* Rb2CuCl2F2 in Cmce: ML-r2SCAN effective mass of electrons 10.6 m0